Surrogate-model predictions

## R-3m SrSn2As2(0001) on R-3c NaNO3(0001)
surrogate r2SCAN+rVV10 results
remark: this method failed a lab check: work of separation
W_sep: 0.22 J/m2

## titanium(0001) bonded to baddeleyite-type hafnium oxide (111)
surrogate r2SCAN+rVV10 results
remark: this method failed a lab check: a work of adhesion's change between two substrates
W_sep: 2.78 J/m2

## R-3m BaNiF6(10-10) on P2/c ScNbO4(010)
surrogate r2SCAN+rVV10 results
W_sep: 0.78 J/m2

## lithium(110) bonded to Sc-terminated scandium diboride (112̄1)
surrogate r2SCAN+rVV10 results
remark: this method has passed no lab check, and failed one on pairs that react
W_sep: 1.51 J/m2

## PdCoO₂(011̄2) [R3̄m]/chrome carbide (101) [Pnma]
surrogate r2SCAN+rVV10 results
W_sep: 3.27 J/m2

## Co₂MnSi(211) [Fm3̄m]/BaPd(111) [Cmcm]
surrogate r2SCAN+rVV10 results
W_sep: 2.32 J/m2

## Pm(0001) [P6₃/mmc]/ThNi₂(101̄0) [P6/mmm]
surrogate r2SCAN+rVV10 results
W_sep: 3.42 J/m2

## CuZn(110) bonded to W-terminated ditungsten boride (001)
surrogate r2SCAN+rVV10 results
remark: this method has passed no lab check, and failed one on pairs that react
W_sep: 3.99 J/m2

## zirconium oxysulfide (110) [P2₁3]/cobalt chromite (110) [Fd3̄m]
surrogate r2SCAN+rVV10 results
W_sep: 2 J/m2

## titanium(101̄1) [P6₃/mmc]/Ta₂Ni(211) [I4/mcm]
surrogate r2SCAN+rVV10 results
W_sep: 4.61 J/m2

## titanium disilicide (010) [Cmcm]/Ge₂ON₂(110) [Cmc2₁]
surrogate r2SCAN+rVV10 results
remark: this method failed a lab check: work of separation
W_sep: 2.34 J/m2

## hafnium diboride (112̄0) [P6/mmm]/ferric oxide (011̄2) [R3̄c]
surrogate r2SCAN+rVV10 results
remark: this method failed a lab check: work of separation
W_sep: 2.41 J/m2